Machine-learning estimates, not calculations

| crystal | space group | case | theory | remark | result |
|---|---|---|---|---|---|
| wurtzite gallium mononitride | - | migration of the Se interstitial, q = 0 | ML-estimated r2SCAN | - | migration barrier 1.22 eV |
| α-quartz silicon(IV) oxide | - | migration of the P interstitial, q = 0 | ML-r2SCAN | - | migration barrier 1.11 eV |
| monoclinic gallia | - | K_Ga-Se_O pair | ML-HSE06 | shallow levels aren't counted | (+2/0) charge transition level above the VBM 1.8 eV |
| hafnium dioxide (HfO2) | Pca21, #29 | S_O-Sr_Hf pair | ML-estimated HSE06 | shallow levels aren't counted | (-2/-3) charge transition level above the VBM 5.97 eV |
| zinc-blende GaAs | F-43m | B on Ga's site next to Nb on Ga's site | ML-estimated HSE06 | - | binding energy of the complex (energy released on pairing) for (B_Ga-Nb_Ga) (q = +1) formed from B_Ga (q = 0) + Nb_Ga (q = +1) 0.03 eV |
| h-BN | P63/mmc | Sc on B's site next to interstitial Cr | ML-estimated HSE06 | shallow levels aren't counted | (0/-1) charge transition level above the VBM 5.08 eV |
| monoclinic zirconium oxide | - | Li_Zr-Be_i pair | estimated HSE06 | - | binding energy of the complex (energy released on pairing) for neutral pair from neutral constituents 7.56 eV |
| 3C-carborundum | F-43m, #216 | Sb_Si-Cu_i pair | ML-predicted HSE06 | - | binding energy of the complex (energy released on pairing) for (Sb_Si-Cu_i) (q = +2) formed from Sb_Si (q = +1) + Cu_i (q = +1) -0.43 eV |
| diamond cubic elemental silicon | - | O_Si-Cu_i pair | ML-HSE06 | - | binding energy of the complex (energy released on pairing) for (O_Si-Cu_i) (q = +1) formed from O_Si (q = 0) + Cu_i (q = +1) 1.06 eV |
| rutile GeO2 | P42/mnm | Zn on Ge's site next to interstitial H | surrogate HSE06 | - | binding energy of the complex (energy released on pairing) for (Zn_Ge-H_i) (q = -1) formed from Zn_Ge (q = -2) + H_i (q = +1) 1.33 eV |
| zinc-blende GaP | F-43m | N on P's site next to interstitial vanadium (V, which isn't a vacancy) | ML-HSE06 | - | binding energy of the complex (energy released on pairing) for (N_P-vanadium_i) (q = +1) formed from N_P (q = 0) + vanadium_i (q = +1) 0.42 eV |
| hafnium(IV) silicate (HfSiO4) | I41/amd, #141 | Si_Hf-Be_i pair | ML-estimated HSE06 | - | binding energy of the complex (energy released on pairing) for neutral pair from neutral constituents 3.41 eV |
| sapphire (aluminium oxide) | - | Ca_Al-Fe_Al pair | estimated HSE06 | shallow levels aren't counted | (+2/+1) charge transition level below the CBM 7.87 eV |
| 2H-molybdenum(IV) sulfide | - | Sn_Mo-C_i pair | estimated HSE06 | - | binding energy of the complex (energy released on pairing) for (Sn_Mo-C_i) (q = -1) formed from Sn_Mo (q = -2) + C_i (q = +1) 1.52 eV |
| ordered Hf0.5Zr0.5O2 | Pc, #7 | Se_O-Fe_i pair, alloy in an ordered configuration | ML-predicted HSE06 | - | binding energy of the complex (energy released on pairing) for neutral pair from neutral constituents 0.44 eV |
| fluorite-type calcium difluoride | - | diffusion of F-site Si via F vacancies, q = +6 | estimated r2SCAN | - | migration barrier 2.84 eV |
| rutile tin(IV) oxide | - | Mg_Sn-Vac_Sn pair | surrogate HSE06 | shallow levels aren't counted | (+1/0) charge transition level above the VBM 0.39 eV |